Estimates, from a fitted model

Each compound, then its ML-estimated bulk modulus [GPa]
stannic chloride: 8.1
Li2Mg11N8: 110
Ba5NaO20P5Si: 73
Cr3Sb7: 80
Ni4Sb8.54Ge3.46: 87
LaMn0.84Ga0.16O3: 145
CrB1.41Al0.59: 207
Ga4P12Tb: 71
monoclinic H2O2Pb [C2/c]: 22.8
KCdAlF6: 50
CsGd4O16SiV3: 102
Be3Al1.9Cr0.1Si6O18: 172
S11W9: 66
Ge(W3S4)2: 86
CrCoO2: 175
Ni0.3Mg2.7Sb0.995Bi0.995Te0.01: 46.5